Please note that all values here are machine-learned estimates of the indicated method's results, not actual calculations or measurements. Some random noise has been added.

Based on ML-estimated HSE06, the binding energy (positive if they attract) (between neutral defects) for gold on the germanium site complexed with niobium on the silicon site in zinc-blende Si0.5Ge0.5 (atomically ordered alloy) is estimated at about 1.83 eV.
Note on a pair made of substitutional Ge and interstitial Ag in Si: association energy (neutral pair from neutral constituents, positive = bound) with ML-estimated HSE06 is 0.03 eV.
We report the ML-estimated HSE06 binding energy (positive if they attract) (between neutral defects) for a Hf interstitial adjacent to a Zn interstitial in germanium as 1.28 eV.
Going by ML-estimated HSE06, the Eb (neutral pair from neutral constituents, positive = bound) for Br on Ge's site next to Mg on Ge's site in zinc-blende SiGe (F-43m, an ordered alloy) should be about 2.0 eV.
For a dopant-vacancy complex of composition Ga2PV in diamond-cubic Ge (Fd-3m), the full dissociation energy (cost of separating the cluster into a vacancy and individual dopants, all neutral) at the ML-estimated HSE06 level of theory is 2.48 eV.
Question: For the C_i–O_Si pair in zincblende SiGe (modeled as an ordered alloy), what is the binding energy Eb (neutral defects, positive if bound) in ML-estimated HSE06? Answer: about 2.83 eV.
For the Ba_Si-Mo_Si complex in Si, the binding energy (positive if they attract) (between neutral defects) expected from ML-estimated HSE06 is 2.5 eV.
In the case of the W(Ge)-S(i) associate in Ge, the E_bind (neutral defects, isolated defects minus complex) from ML-estimated HSE06 is about 1.11 eV.
Applied to the Co_Si–Y_Si complex in Si-I, ML-estimated HSE06 gives the pairing energy (positive = bound) for neutral defects as 1.6 eV.
If ML-estimated HSE06 is used for one Hf atom in an interstitial position bound to a vacant site bordered by three Se in substitutional positions in α-Ge, the resulting trap binding energy (last interstitial only, all species neutral, positive if trapped) is 2.88 eV.
Next is the (In_Si–Sc_Si) defect complex in diamond cubic Si (Fd3̄m), where ML-estimated HSE06 puts the binding energy (positive if they attract) (between neutral defects) at 0.5 eV.
If ML-estimated HSE06 is used for a substitutional yttrium atom neighboring chlorine at an interstitial site (Y_Si–Cl_i) in Si-I, the resulting binding energy E_b (positive if bound) for neutral defects is about 2.4 eV.
When the Cr_i defect bound to the Bi3V cluster in diamond cubic Si (Fd-3m) is treated with ML-estimated HSE06, the interstitial trapping energy (energy before capture minus energy after, neutral charge states throughout) is 0.97 eV.
Property: interstitial binding energy (relative to the existing neutral cluster and a distant neutral interstitial, positive if bound); system: W at an interstitial site trapped by a dopant-vacancy complex of composition Se3V in diamond-cubic Ge (Fd-3m); ML-estimated HSE06 value: 1.66 eV.
For a pair made of a Fe-for-Si substitution and Mn at an interstitial site in zincblende Si0.5Ge0.5 (ordered alloy phase), the E_bind for neutral pair from neutral constituents (positive means attraction) expected from ML-estimated HSE06 is 2.1 eV.
The table lists the ML-estimated HSE06 binding energy (positive if they attract) (between neutral defects) for a N–Mo defect pair (N_{Si}–Moᵢ) in silicon as about 1.7 eV.
If you need the E$_{bind}$ (energy released on pairing) for neutral pair from neutral constituents for the La–P complex (LaGe–PSi) in zinc-blende SiGe (an ordered alloy), ML-estimated HSE06 gives 2.5 eV.
Note that the ML-estimated HSE06 pair binding energy (neutral pair from neutral constituents, isolated defects minus complex) for vanadium at an interstitial site next to Cr at a substitutional site in diamond cubic Si (Fd3̄m, no. 227) is about 2.8 eV.
